Machine-learning estimates, not calculations

hexagonal Nb₃S₄ (10-10)/trigonal Ta₂C (10-10) interface; estimated r2SCAN+rVV10; W_sep 2.76 J/m2
cubic Rh (100)/tetragonal Ba₃SiO₅ (110) interface; estimated r2SCAN+rVV10 (remark: this method failed a lab check: work of separation); W_sep 1.52 J/m2
cubic HfC (100)/cubic YMg (100) interface; estimated r2SCAN+rVV10; W_sep 2.17 J/m2
cubic Au (110)/monoclinic Nb₆C₅ (021) interface; estimated r2SCAN+rVV10; W_sep 2.73 J/m2